Crystal; Symmetry; Functional; CIELAB lightness
trigonal CuLa28Ni7Zn3; P3m1; ML-DFT-r2SCAN; 84.8
La5Ir6In11; Cmmm; ML-DFT-r2SCAN; 77.2
MgIrAu2; P4/mmm; ML-DFT-r2SCAN; 80.1
tetragonal Ga6IrY; P4/mmm; ML-DFT-r2SCAN; 79.5
tetragonal AlScSi2; I-4m2; ML-DFT-r2SCAN; 82.1
triclinic Ac2Ag9As7Sb; P1; ML-DFT-r2SCAN; 72.0
Zn5Cu5B2; F-43m; ML-DFT-r2SCAN; 84.6
triclinic MgNiRh3SbZn2; P-1; ML-DFT-r2SCAN; 77.7
tetragonal As2Sc5Se; P4/nmm; ML-DFT-r2SCAN; 64.7
tetragonal Mg4Mn3Zr; P4/mmm; ML-DFT-r2SCAN; 80.4
orthorhombic Ag5Sr6; Immm; ML-DFT-r2SCAN; 71.4
orthorhombic MnScTa; Imma; ML-DFT-r2SCAN; 80.0
Sm3Cu8Sn4Pt; P-3m1; ML-DFT-r2SCAN; 76.2
RhCoPd4; Imma; ML-DFT-r2SCAN; 86.5
V11Pt3RhAu6; P-6; ML-DFT-r2SCAN; 81.0
orthorhombic Ca3Ge7Hf2; Cmmm; ML-DFT-r2SCAN; 77.3
tetragonal Al3GaPd12; P4/mmm; ML-DFT-r2SCAN; 84.7
orthorhombic Ag2MnPt; Cmmm; ML-DFT-r2SCAN; 81.2
Be2P4WC; P63/mmc; ML-DFT-r2SCAN; 71.6
hexagonal BaCu4Zn6; P-6m2; ML-DFT-r2SCAN; 89.4
tetragonal GaMgZn; P4/nmm; ML-DFT-r2SCAN; 86.8
LuRu3B2; P6/mmm; ML-DFT-r2SCAN; 74.7
triclinic GeRh2SiSr; P1; ML-DFT-r2SCAN; 73.8
tetragonal CaNi2P2; I4/mmm; ML-DFT-r2SCAN; 70.6
tetragonal AgIr2Sb3; P4/mmm; ML-DFT-r2SCAN; 77.4
Ga2Al2Ge; I4/mmm; ML-DFT-r2SCAN; 92.7
monoclinic CaSn2Zn3; C2/m; ML-DFT-r2SCAN; 82.7
hexagonal Rh3Zr; P-6m2; ML-DFT-r2SCAN; 82.1
BiMg13; Fm-3c; ML-DFT-r2SCAN; 93.1
tetragonal HfMnRhTi; P4mm; ML-DFT-r2SCAN; 78.0
triclinic Mg6NZn16; P1; ML-DFT-r2SCAN; 89.1
Mg4NiPt15; P4/mmm; ML-DFT-r2SCAN; 85.9